Output of a DFT surrogate for real and hypothetical materials (not first-principles results)

crystal  method  remark  result
In₀.₃₁₂₅Al₀.₆₈₇₅As₀.₆₈₇₅Sb₀.₃₁₂₅/AlₓGa₁₋ₓSb (x = 0.875) interface, coherently strained to (001)-oriented GaSb  ML-HSE06 with spin–orbit coupling  this method failed a lab check  barrier height for holes going from In₀.₃₁₂₅Al₀.₆₈₇₅As₀.₆₈₇₅Sb₀.₃₁₂₅ to Al₀.₈₇₅Ga₀.₁₂₅Sb -0.19 eV
Al0.375Ga0.625Sb/InAs on Al0.625Ga0.375Sb(001)  ML-HSE06 with spin–orbit coupling  this method failed a lab check  barrier height for holes going from Al₀.₃₇₅Ga₀.₆₂₅Sb to InAs 0.39 eV
aluminum phosphide/In₀.₈₁₂₅Ga₀.₁₈₇₅As₀.₀₆₂₅P₀.₉₃₇₅ interface, coherently strained to (001)-oriented In₀.₇₅Ga₀.₂₅As₀.₀₆₂₅P₀.₉₃₇₅  ML-HSE06 with spin–orbit coupling  this method failed a lab check  barrier height for holes going from AlP to In₀.₈₁₂₅Ga₀.₁₈₇₅As₀.₀₆₂₅P₀.₉₃₇₅ -0.31 eV
aluminum phosphide/Zn₀.₆₈₇₅Mg₀.₃₁₂₅S₀.₅Te₀.₅ interface, coherently strained to (001)-oriented InP  ML-HSE06 with spin–orbit coupling  this method failed a lab check  barrier height for holes going from AlP to Zn₀.₆₈₇₅Mg₀.₃₁₂₅S₀.₅Te₀.₅ 0.02 eV